Rough figures, taken from calculations and perturbed at random

[approximate HSE] zinc-blende GaAs (F-43m), As on Ga's site next to a vacancy of Ga (remark: As_Ga–v_Ga can rearrange into a lower defect): (0/-) thermodynamic transition level above the valence band edge = 0.34 eV
[approximate HSE] monoclinic HfO2, substitutional Lu on the Hf site adjacent to substitutional Ta on the Hf site (Lu_{Hf}–Ta_{Hf}): (+/0) thermodynamic transition level above the valence band edge = 0.07 eV
[approximate HSE] α-Al2O3 (R-3c), oxygen divacancy (Vac_{O}–Vac_{O}) (remark: v_O–v_O(-4) may not be converged; the host may rearrange around v_O–v_O(-4)): (2-/4-) thermodynamic transition level above the valence band edge = 7.77 eV
[approximate HSE] β-Ga2O3 (C2/m), Li on Ga's site next to S on O's site (remark: Li_Ga–S_O(+4) has rearranged away from the named sites): (4+/2+) thermodynamic transition level above the valence band edge = 2.47 eV
[approximate HSE] 2H-WS2 (P6_3/mmc), substitutional Cl on the S site adjacent to substitutional Cl on the S site (Cl_{S}–Cl_{S}): (0/-) thermodynamic transition level above the valence band edge = 1.35 eV
[approximate HSE] beta-Si3N4 (P6_3/m), substitutional C on the Si site adjacent to a N vacancy defect (C_{Si}–Vac_{N}) (remark: C_Si–v_N can rearrange into a lower defect): (0/-) thermodynamic transition level above the valence band edge = 3.77 eV
[approximate HSE] diamond-cubic Ge, S–vacancy pair (S_{Ge}–Vac_{Ge}): (-/2-) thermodynamic transition level above the valence band edge = 0.49 eV
[approximate HSE] HfZrO4 (Pc), Al on Zr's site next to N on O's site, an ordered alloy (remark: the host may rearrange around Al_Zr–N_O(+4)): (4+/3+) thermodynamic transition level above the valence band edge = 1.78 eV
[approximate HSE] cubic Y2O3 (Ia-3), substitutional Ca on the Y site adjacent to an Y vacancy defect (Ca_{Y}–Vac_{Y}) (remark: the host may rearrange around Ca_Y–v_Y(-1)): (-/3-) thermodynamic transition level above the valence band edge = 2.07 eV
[approximate HSE] wurtzite AlN (P63mc), Zr on Al's site next to interstitial H: (0/-) thermodynamic transition level above the valence band edge = 4.98 eV
[approximate HSE] Si2N2O (Cmc2_1), substitutional C on the N site adjacent to an O vacancy defect (C_{N}–Vac_{O}) (remark: at or just beyond a band edge in HSE06): (2-/3-) thermodynamic transition level above the valence band edge = 6.66 eV
[approximate HSE] bixbyite In2O3, substitutional Ge on the In site adjacent to substitutional W on the In site (Ge_{In}–W_{In}): (4+/2+) thermodynamic transition level above the valence band edge = 2.46 eV